| crystal | space group | system | functional | remark | result |
|---|---|---|---|---|---|
| ScNi2Ga on N-terminated diamond(110) | - | - | ML-r2SCAN with HSE06 band edges | this method failed a lab check | electron barrier 2.44 eV |
| a-Ta15.8Al9.4La8.4O66.3 | - | - | ML-r2SCAN | a learned potential made the glass | predicted gap with tail states 3.98 eV |
| monoclinic Sr2RhSbO6 | C2/m, No. 12 | - | ML-HSE06 | - | electronic permittivity 4.87 |
| rhombohedral InAlO3 | R3c, No. 161 | H_i | an ML model of the study of a defect (r2SCAN, against HSE06's band edges) | further charges may be stable | defect's formation energy in mid-gap, under the growth that favours it 0.44 eV |
| orthorhombic Sc6Co2Ga | Immm, No. 71 | - | ML-r2SCAN | - | shear modulus 39.0 GPa |
| sodium antimonate/Pb0.5Ba0.5TiO3 heterojunction, coherently strained to (001)-oriented LaScO3 | - | - | an ML model of a dielectric-dependent hybrid with spin–orbit coupling | this method failed a lab check | electron barrier from the first layer into the second 1.18 eV |
| hexagonal GaSiSe | P6_3mc, No. 186 | (0001)-oriented surface | ML-r2SCAN+D4 | - | surface energy 0.09 J/m2 |
| cubic Ni2InSi | Fm-3m, No. 225 | (331)-oriented surface | ML-BEEF-vdW, on RPBE's structures | - | adsorption energy of O by BEEF-vdW 0.03 eV |
| a-Ga28.4In6.5Zn2.8Al2.8O59.4 | - | - | ML-r2SCAN+rVV10 | a learned potential made the glass | formation energy -2.03 eV/atom |
| film of a-Ti0.9Sr0.1O1.9 on 1L molybdenum disulfide | - | - | ML-r2SCAN with hybrid band edges | a learned potential made the glass; this method failed a lab check | electron barrier 0.84 eV |
| Hf2RhIr | Cmcm | neutral Hf vacancy, Hf-rich | ML-r2SCAN | - | formation energy 3.53 eV |
| cubic Sc2Se3 (scandium sesquiselenide) | Ia-3, No. 206 | v_Se | ML-HSE06 | further charges may be stable | transition level above valence band (+1/0) 1.75 eV |
| amorphous Si55La29B16 oxide | - | - | ML-r2SCAN+rVV10 | a learned potential made the glass | formation energy -3.17 eV/atom |
| a-Bi38.6Hf5.8O27.8N27.8 | - | - | ML-r2SCAN+rVV10 | a learned potential made the glass | Young's modulus 52.3 GPa |
| Ga0.9375In0.0625Sb/Al0.0625In0.9375P heterojunction, coherently strained to (001)-oriented In0.25Ga0.75As | - | - | ML-HSE06 with spin–orbit coupling | this method failed a lab check | electron barrier from the first layer into the second -0.30 eV |
| orthorhombic MgAl5In2GeAs9 | Pmm2, No. 25 | - | ML-HSE06 | - | predicted band gap 1.35 eV |